| formula | symmetry | method | remark | estimated direct gap E_g^dir [eV] |
|---|---|---|---|---|
| MgAl4O7 | C2/c | ML-HSE06 | - | 6.20 |
| Sr2ThSe4 | Pbam | ML-HSE06 | - | 2.92 |
| tetragonal AgGaHfO4 | #91 | ML-HSE06 | - | 3.28 |
| monoclinic Ca2Li2ZnTeO6 | #5 | ML-r2SCAN | - | 2.52 |
| Tm2O2Se | Pc | ML-GW (G0W0 from r²SCAN) | 4f levels left out | 4.38 |
| RbBaPuO4 | I4mm | ML-HSE06 | - | 3.10 |
| Na4GaRh3S8 | R-3m | ML-HSE06 | - | 2.20 |
| orthorhombic Ca3Ti3O6(BO3)2 | #62 | ML-GW (G0W0 from r²SCAN) | - | 4.92 |
| monoclinic CuGeTeO6 | #15 | ML-HSE06 | - | 3.74 |
| hexagonal CsGdW2O6 | #189 | ML-HSE06 | - | 1.49 |
| tetragonal Rb4Sr4Ca2Te3As4 | #140 | ML-HSE06 | - | 1.48 |
| Li4Sn2Si3O12 | R-3c | ML-r2SCAN | - | 4.43 |
| rhombohedral RaCeP2 | #166 | ML-r²SCAN+rVV10 | - | 0.85 |
| rhombohedral GeSbSe2Br | #166 | ML-HSE06 | - | 0.88 |
| trigonal KCdCrCl6 | #163 | ML-HSE06 | - | 4.24 |
| orthorhombic TlYMnSe3 | #63 | ML-HSE06 | - | 2.58 |
| NaCrSnO4 | Pmc21 | ML-HSE06 | - | 3.84 |
| K9NaNp2Al2S12 | C2/m | ML-r²SCAN+rVV10 | - | 1.35 |
| triclinic La2PdSiO6 | #2 | ML-r2SCAN | - | 1.82 |
| tetragonal Ni2WO6 | #102 | ML-HSE06 | - | 1.46 |
| monoclinic Lu3O4H | #12 | ML-r2SCAN | - | 4.24 |
| VAlSi2Te6 | R3 | ML-HSE06 | - | 1.13 |
| Cs2FrOCl | Cmcm | ML-r²SCAN+rVV10 | - | 1.52 |
| monoclinic K4CaNiAsF13 | #11 | ML-HSE06 | - | 5.39 |
| rhombohedral Mg3CoBr8 | #166 | ML-HSE06 | - | 3.84 |
| C4O2SCl4 | C2/c | ML-r²SCAN+rVV10 | - | 2.40 |
| orthorhombic ordered LiI0.75Br0.25 | #31 | ML-r²SCAN+rVV10 | - | 5.09 |
| triclinic RaSc2(P2O7)2 | #2 | ML-r2SCAN | - | 5.78 |
| Ti3NbO8 | P1 | ML-r²SCAN+U | - | 0.55 |
| orthorhombic Bi2CaZrO6 | #73 | ML-r²SCAN+rVV10 | - | 2.69 |
| pyrochlore Dy2Ti2O7 | - | ML-r2SCAN | 4f levels left out | 3.30 |
| tetragonal ordered RbBr0.5Cl0.5 | #123 | ML-r²SCAN+rVV10 | - | 5.13 |